Estimates from a network trained on simulations for materials that may not exist (not first-principles results).

ML-r2SCAN+rVV10 run on BiGaAlSe4 (P4/nnc, No. 126) finished: estimated E_gap = 2.38 eV